Values estimated by a neural network (not simulated directly).

KAl5Sn3As4P2 (P21)
functional: ML-r2SCAN+rVV10
shear modulus: 26.8 GPa

WS2(0001) (P63/mmc)/AlGaAs2(100) (P-4m2) [zincblende (110)]
functional: ML-r2SCAN+rVV10
remark: this method failed a lab check
work of separation: 0.23 J/m²

Ag2GeF6 (C2/m)
functional: ML-DFT-r2SCAN
static permittivity: 6.9

InGaAs2(100) (P-4m2) [zincblende (110)]/Sr2TiO4(001) (I4/mmm)
functional: ML-r2SCAN+rVV10
remark: this method failed a lab check
work of separation: 0.70 J/m²

magnesium zinc telluride (Mg2ZnTe3) (Cc), Al on the Zn site, at the chemical potential limit most favorable to the defect
functional: ML-r2SCAN+rVV10 with HSE06 band edges
remark: further charges may be stable
formation energy with Fermi level in mid gap: 0.08 eV

Mo(110) on Ta3N5(011) (pseudobrookite structure)
functional: ML-r2SCAN+rVV10 with HSE06 band edges
electron barrier: 0.22 eV

LiC5H3La4Br2·H2La (P1)
functional: ML-DFT-r2SCAN
bulk modulus: 49.4 GPa

potassium magnesium fluoride (KMgF3) (Pm-3m), O on the F site
functional: ML-DFT-HSE06
remark: further charges may be stable
transition level above valence band (0/-1): 4.94 eV